crystal  space group  functional  interband ε2 (3 eV)
Pb3RhZr  I-42m, #121  ML-r2SCAN+U  18